Neural-network predictions for materials that may not exist:

[ML-r2SCAN+rVV10] C2H7N7O [P21/c, No. 14]: me* = 8 m_0
[ML-r2SCAN+rVV10] Ba3Au8Bi3 [C2/m, No. 12]: E_form = -0.6 eV per atom
[ML-r²SCAN] Y7Mg4Ti3Ga7Te7O52 (21-34) surface [R3m, No. 160]: ionisation energy = 6.1 eV
[ML-r2SCAN+rVV10 with HSE06 band edges] Ge(110)/CeO2(110) interface: valence-band edge of Ge above that of CeO2 = 2.8 eV